Machine-learning estimates, not calculations

surrogate DFT (r2SCAN) predicts that C_i migration in tetragonal zirconium oxide (-2 charge state) has a migration barrier of 1.65 eV.
estimated DFT (r2SCAN) predicts that Bi_i migration in bixbyite yttrium(III) oxide (+1 charge state) has a migration barrier of 1.18 eV.
ML-DFT (r2SCAN) gives diffusion of Se-site S via Se vacancies in zinc(II) selenide (+2 charge state) a migration barrier of 1.57 eV.
ML-hybrid DFT (HSE06) predicts that diffusion of Ga-site C via Ga vacancies in gallium antimonide (-1 charge state) has a migration barrier of 2.37 eV.
surrogate hybrid DFT (HSE06) gives diffusion of O-site Se via O vacancies in corundum aluminium oxide (+2 charge state) a migration barrier of 2.65 eV.
surrogate DFT (r2SCAN) gives diffusion of Ta-site P via Ta vacancies in WC-type tantalum mononitride a migration barrier of 3.71 eV.
estimated hybrid DFT (HSE06) predicts that Se_i migration in bixbyite indium sesquioxide (neutral) has a migration barrier of 1.27 eV.
ML-estimated DFT (r2SCAN) predicts that W_i migration in silicon (+1 charge state) has a migration barrier of 1.7 eV.